Machine-learning estimates, not calculations

Compound; Space group; Case; Theory; Remark; Result
4H-SiC; -; F-F pair (FC–FC); ML-predicted hybrid DFT (HSE06); shallow levels aren't counted; transition level ε(0/-) measured from the VBM 3.11 eV
theta-Al2O3; C2/m; Hf on Al's site next to interstitial Cu; ML-predicted hybrid DFT (HSE06); shallow levels aren't counted; transition level ε(3+/2+) measured from the VBM 1.51 eV
alpha-quartz GeO2; P3121; C on O's site next to interstitial Ge; ML-hybrid DFT (HSE06); shallow levels aren't counted; transition level ε(3+/2+) measured from the VBM 0.85 eV
HfZrO4; Pc; As on Zr's site next to Be on Zr's site, an ordered alloy; surrogate hybrid DFT (HSE06); shallow levels aren't counted; transition level ε(2+/+) measured from the VBM 0.72 eV
β-Si3N4; P63/m; P on Si's site next to interstitial Mn; surrogate hybrid DFT (HSE06); shallow levels aren't counted; transition level ε(0/-) measured from the VBM 3.64 eV
cubic C; Fd3̄m, #227; Ge-Bi pair (GeC–BiC); ML-predicted hybrid DFT (HSE06); shallow levels aren't counted; transition level ε(2+/+) measured from the VBM 0.14 eV
orthorhombic Si₂N₂O; Cmc2₁, #36; Li-Ca pair (Liᵢ–Ca(Si)); ML-hybrid DFT (HSE06); shallow levels aren't counted; transition level ε(+/0) measured from the VBM 0.93 eV
cubic Y2O3; Ia-3; F on O's site next to interstitial Cu; ML-predicted hybrid DFT (HSE06); shallow levels aren't counted; transition level ε(2+/0) measured from the VBM 4.32 eV